crystal, space group, method, result
CeTi4O6(OH)2Cl, Cc, ML-r2SCAN+U, hole density-of-states effective mass 23.1 m₀
PuRu3Si2, No. 191, ML-r2SCAN, spin polarization P of the electric current -31 %
Ga2In2O12Ti3, No. 12, ML-PBEsol, sub-bandgap reflectance 0.159
Ba6F6Ir3Ni10Pd6, No. 123, ML-r2SCAN, reflectance at the dip 39.0 %